Neural-network predictions for real and hypothetical materials (not calculations).

| compound | symmetry | functional | remark | result |
|---|---|---|---|---|
| Nb4CoB3 | I4/mcm, no. 140 | ML-PBEsol | - | ferromagnetic stabilization energy relative to the lowest competing magnetic order -3 meV per magnetic atom |
| TbPdSb | P63/mmc, no. 194 | ML-r2SCAN | 4f levels left out | estimated Eg^SOC 0.00 eV |
| amorphous C53Si32N15 at 2.701 g/cm³ | - | ML-r2SCAN+rVV10 | a learned potential made the glass; the potential biases the coordination | mean coordination 3.5 |
| TiRhPdGa | Cm, no. 8 | ML-r2SCAN | - | (ρλ)_max (worst transport axis) 48.7 ×10⁻¹⁶ Ω m² |
| Zn2PtP2 | C2/m | ML-r2SCAN | - | best-axis ρλ 16.5 ×10⁻¹⁶ Ω m² |
| P31c Ge3N4(10-10) on I41/a HfGeO4(112), fit 2 | - | ML-r2SCAN+rVV10 with HSE06 band edges | - | CBO (Ge3N4 relative to HfGeO4) -0.68 eV |
| V3Ge on InP(001) | - | ML-r2SCAN with HSE06 band edges | this method failed a lab check | p-type SBH 0.92 eV |
| LaV4In2Te12Ir4 | P4/nmm, no. 129 | ML-r2SCAN | - | R(633 nm) 43.9 % |
| Ba3MgCo12C4 | Cm, no. 8 | ML-PBEsol | - | mean atomic volume 13.7 Å^3/atom |
| AlFe20Sn3 | C2/m, no. 12 | ML-r2SCAN | - | real part of the dielectric function at 633 nm -2.8 |
| bismuth tellurium iodide | Pmmn, no. 59 | ML-r2SCAN+rVV10 | - | transverse acoustic velocity 1.30 km s⁻¹ |
| Ti7Cr7Te12Ru12 | P-1, no. 2 | ML-r2SCAN+rVV10 | - | estimated Eg^SOC 0.00 eV |